Machine-learning estimates, not calculations

estimated HSE06 gives P on Si's site next to Sn on Si's site in hafnon, HfSiO4 a binding energy when E_F lies at the conduction band's bottom of -1.65 eV.

estimated HSE06 gives Zn at a site normally held by Zr in the first coordination shell of an empty O lattice site in HfZrO4 in Pc (an ordered alloy) a binding energy for E_F pinned at the conduction band's bottom of 0.55 eV.

estimated HSE06 predicts that the Ta_Al-Co_i pair in α-Al2O3 has a binding energy of the +4 complex of -1.55 eV.

estimated HSE06 predicts that the Zn monovacancy and Al occupying one Zn site side by side in sphalerite ZnSe has an energy lowering upon pairing, Al_Zn(+1) + v_Zn(0) → Al_Zn–v_Zn(+1) of 0.3 eV.

estimated DFT-HSE06 gives C on Si's site next to interstitial vanadium (V, which isn't a vacancy) in diamond cubic Si in Fd-3m a binding energy of the complex for C<sub>Si</sub><sup>0</sup> + vanadium<sub>i</sub><sup>+</sup> -> (C<sub>Si</sub>–vanadium<sub>i</sub>)<sup>+</sup> (energy cost of separating the pair) of 0.08 eV.

ML-estimated HSE06 predicts that S at a site normally held by Se adjacent to the As-on-W substitution in 2H-WSe2 in P63/mmc has an association energy for As_W(0) + S_Se(0) → As_W–S_Se(0) of 0.01 eV.

ML-estimated HSE06 predicts that the Sc-on-Si substitution immediately neighbouring a single S atom replacing Si in 4H-SiC has a binding energy in the neutral charge state of 2.69 eV.

surrogate HSE06 predicts that the nearest-neighbour pair of substitutional P on the N site and the Ca_Al substitutional defect in wurtzite AlN has a stabilization energy of the pair in Ca_Al(+1) + P_N(+2) → Ca_Al–P_N(+3) of 2.29 eV.

ML-HSE06 predicts that In on the Zn sublattice and Ga substituting for Zn on neighbouring sites in zinc-blende ZnTe has a binding energy (positive if they attract) (Ga_Zn(+1) + In_Zn(+1) → Ga_Zn–In_Zn(+2)) of -0.19 eV.

ML-estimated HSE06 predicts that In on the Ga site beside Hf substituting for Ga in alpha-GaN has a fixed-charge binding energy for Hf_Ga(+1) + In_Ga(0) → Hf_Ga–In_Ga(+1) of 0.02 eV.

surrogate HSE06 predicts that C on O's site next to interstitial vanadium (V, which isn't a vacancy) in alpha-quartz GeO2 in P3121 has an association energy for (C_O-vanadiumᵢ)⁺³ formed from C_O⁺¹ + vanadiumᵢ⁺² (isolated defects minus complex) of 0.46 eV.

ML-estimated HSE06 gives F at a site normally held by Te adjacent to a single Mn atom replacing Cd in zinc-blende CdTe an equilibrium binding energy at mid-gap of 0.3 eV.

ML-predicted HSE06 gives a complex of carbon in place of one oxygen atom and iron in place of one indium atom in bixbyite In2O3 a charge-conserving binding energy for C_O(+5) + Fe_In(0) → C_O–Fe_In(+5) of 2.22 eV.

surrogate HSE06 predicts that Cd replacing a Hf atom beside an Al_Hf substitution in monoclinic HfO2 in P21/c has a pair binding energy for a Fermi level at the host's own trapped hole's level of 1.03 eV.

ML-HSE06 gives a nearest-neighbor pair of antimony replacing an indium atom and aluminum at a zinc site in crystalline InGaZnO4, with Ga and Zn ordered in rows a neutral binding energy of -0.6 eV.

ML-estimated HSE06 predicts that the S_Ge-Sb_Si pair in zinc-blende SiGe (an ordered alloy) has a stabilization energy of the pair in S_Ge(0) + Sb_Si(+1) → S_Ge–Sb_Si(+1) of 1.05 eV.

ML-estimated HSE06 gives aluminum in place of one zinc atom next to a germanium atom occupying a zinc site in wurtzite ZnO in P63mc a binding energy with the Fermi level at the valence band's top of -0.97 eV.

ML-predicted HSE06 gives Sr substituting for Ga paired with Zr replacing a Ga atom in zinc-blende GaP in F-43m a binding energy (positive if they attract) (Sr_Ga(-1) + Zr_Ga(0) → Sr_Ga–Zr_Ga(-1)) of 0.13 eV.

surrogate HSE06 gives a nearest-neighbor pair of a nickel atom at an interstitial site and silver on the zirconium site in monoclinic ZrO2 a binding energy (positive if they attract) (Ag_Zr(-3) + Ni_i(+1) → Ag_Zr–Ni_i(-2)) of 1.51 eV.

estimated HSE06 gives substitutional lanthanum on the gallium sublattice paired with sulfur replacing an oxygen atom in β-Ga2O3 a binding energy (Fermi level at the host's own trapped hole's level) of 0.14 eV.

surrogate HSE06 predicts that Na in place of one Ga atom next to Zr at a Ga site in zinc-blende GaAs in F-43m has a complex binding energy with E_F at the valence band's top of 0.28 eV.

ML-HSE06 predicts that a complex of titanium substituting for calcium and a hydrogen interstitial in fluorite CaF2 has a binding energy (positive if they attract) (Ti_Ca(+1) + H_i(+1) → Ti_Ca–H_i(+2)) of -0.07 eV.

ML-predicted HSE06 predicts that one Ni atom in place of a host Y atom next to substitutional In on the Y site in C-type Y2O3 has a stabilization energy of the pair in In_Y(+1) + Ni_Y(+1) → In_Y–Ni_Y(+2) of 0.26 eV.

ML-estimated HSE06 gives a Cr_i interstitial beside substitutional Mg on the C sublattice in diamond (C) a binding energy with the Fermi level at the conduction band's bottom of 2.14 eV.